Estimates from a network trained on simulations for materials that may not exist (not simulated directly):

Rh2CaSrN2 [P-4m2] was studied in ML-r2SCAN meta-GGA, where its interband ε_2 at 0.5 eV equals 26.
Within ML-r²SCAN+rVV10, Y7Np7SbIrS10 [I4mm] is found to have a cohesive energy of 5.9 eV/atom.
Ag24OS7F8 [R3] was studied in ML-r2SCAN meta-GGA, where its predicted minimum vertical gap between the valence and conduction bands equals 0.6 eV.
Na3MgC2O6F [R-3m] (at 300 K) was studied in ML-r2SCAN meta-GGA, where its median phonon group velocity (heat-carrying modes) equals 3.0 km s⁻¹.